Estimated by a model fitted to DFT

According to surrogate HSE06, Na substituting for La paired with an extra, interstitial Cr atom in hexagonal La2O3 has an energy released by the reaction Na_La(-2) + Cr_i(+2) → Na_La–Cr_i(0) of 1.25 eV.

At the surrogate HSE06 level, B occupying one Si site and the Re-on-Si substitution on neighbouring sites in α-quartz SiO2 shows an energy lowering upon pairing, B_Si(0) + Re_Si(+1) → B_Si–Re_Si(+1) of 1.97 eV.